These calculated values have been blurred a little, so none is exact

approximate DFT-HSE06 run on elemental silicon (Si), fluorine–bismuth defect pair (F_{i}–Bi_{Si}) finished: binding energy E_b for Bi_{Si}^• + F_{i}′ ⇌ (Bi_{Si}-F_{i})^× (positive = bound) = 1.17 eV
approximate DFT-HSE06 run on 4H-carborundum, sulfur–germanium defect pair (S_{C}–Ge_{Si}) finished: binding energy E_b for Ge_{Si}^× + S_{C}^•• ⇌ (Ge_{Si}-S_{C})^•• (positive = bound) = -0.2 eV
approximate DFT-HSE06 run on α-Al2O3 [R-3c], Ga on Al's site next to a vacancy of O finished: binding energy E_b for Fermi energy at mid-gap (positive = bound) = 1.41 eV